# Predictions of a model fitted to DFT for possibly hypothetical materials (not calculations)

ML-r2SCAN+rVV10 predicts that the MoSi-terminated Mo3Si(001)/Ti(0001) interface (remark: this method failed a lab check) has an adhesion work (no more than twice the surface energy of the metal) of 4.69 J/m2.

ML-r2SCAN+rVV10 gives TiN(001) on TiB(210) (FeB structure) (remark: this method failed a lab check) an adhesion work (no more than twice the surface energy of the metal) of 2.31 J/m2.

ML-r2SCAN+rVV10 predicts that the Ta-terminated tungsten carbide-structured TaN(0001)/Pd(111) interface (remark: this method failed a lab check) has an adhesion work (no more than twice the surface energy of the metal) of 3.62 J/m2.

ML-r2SCAN+rVV10 predicts that Ta(110) on Ga2O3(01−12) (corundum structure) (remark: this method failed a lab check) has an adhesion work (no more than twice the surface energy of the metal) of 3.09 J/m2.

ML-r2SCAN+rVV10 gives Ce(001) on CaF2(110) (fluorite structure) (remark: this method failed a lab check) an adhesion work (no more than twice the surface energy of the metal) of 0.74 J/m2.

ML-r2SCAN+rVV10 gives the WO2(100)/Ag(001) interface (remark: this method failed a lab check) an adhesion work (no more than twice the surface energy of the metal) of 1.20 J/m2.

ML-r2SCAN+rVV10 gives the MoB2(01−12)/Ni(001) interface (remark: this method failed a lab check) an adhesion work (no more than twice the surface energy of the metal) of 4.33 J/m2.

ML-r2SCAN+rVV10 gives the CoSi(110)/Ni(111) interface (remark: this method failed a lab check) an adhesion work (no more than twice the surface energy of the metal) of 3.84 J/m2.

ML-r2SCAN+rVV10 predicts that the Al2SiO5(101)/Pt3Sn(111) interface (remark: this method failed a lab check) has an adhesion work (no more than twice the surface energy of the metal) of 0.77 J/m2.

ML-r2SCAN+rVV10 gives the Ta2B(101)/Bi(0001) interface (remark: this method failed a lab check) an adhesion work (no more than twice the surface energy of the metal) of 0.62 J/m2.

ML-r2SCAN+rVV10 gives the Ta-terminated Ta2B(001)/Pb(001) interface (remark: this method failed a lab check) an adhesion work (no more than twice the surface energy of the metal) of 0.94 J/m2.

ML-r2SCAN+rVV10 gives the RuB2(110)/Mo(110) interface (remark: this method failed a lab check) an adhesion work (no more than twice the surface energy of the metal) of 5.2 J/m2.

ML-r2SCAN+rVV10 predicts that the CaMoO4(112)/Sb(0001) interface (remark: this method failed a lab check) has an adhesion work (no more than twice the surface energy of the metal) of 0.300 J/m2.

ML-r2SCAN+rVV10 gives the IrO2(101)/Zn(0001) interface (remark: this method failed a lab check) an adhesion work (no more than twice the surface energy of the metal) of 1.18 J/m2.

ML-r2SCAN+rVV10 predicts that the Ta-terminated ε-TaN-structured TaN(0001)/Os(0001) interface (remark: this method failed a lab check) has an adhesion work (no more than twice the surface energy of the metal) of 6.3 J/m2.

ML-r2SCAN+rVV10 predicts that the CeO2(110)/Ni(001) interface (remark: this method failed a lab check) has an adhesion work (no more than twice the surface energy of the metal) of 2.03 J/m2.